Estimates, from a fitted model

# ML-estimated band-gap energy [eV]; ML-estimated volume per atom [Å³ per atom]
rhombohedral ordered MgSe₀.₂S₀.₈ (R3m) | 4.8 18.7
Zn₂Re₀.₀₅Te₂.₉₅O₈ | 3.6 14.8
Tm₁.₈Mn₀.₂O₃ | 3.8 13.7
MgSiH₂O₄ | 7.5 9.9
Cs₁.₂K₁.₈Ag₉P₄S₁₆ | 2.6 23
AlGaSe₃ | 2.7 25
CuBi₂S₄ | 0.53 23
VInTe₄ | 0.33 29
Cs2Cd3(GeSe4)2 | 2.3 31
K₃NaP₁.₉₅As₀.₀₅O₆F₂ | 7.0 15.2
Cs14.25Cu4.75Hg7H19C4Se19N4 | 1.8 24
OsBiS | 0.59 19.4
Nd₀.₈La₀.₂AsO₄ | 5.2 13.3
Co2.93Ni0.07O4 | 1.5 9.4
Ba₂P₂S₅ | 3.2 26
MgSi₁.₄As₀.₆ | 1.2 21
Lu0.3Dy0.7VO4 | 3.6 13.3
LiGe₂N₂.₈₅C₀.₁₅ | 3.8 11.2
KCoGeTe₄ | 0.68 31
ErV₂SbO₈ | 1.8 12.2
Sr2Ga3FeSb4O18 | 2.8 13.1
MnBiSeO | 0.9 19.4
RbSb₂F₁₂ | 6.7 15.6
Na₄Zn(GeSe₃)₂ | 2.5 25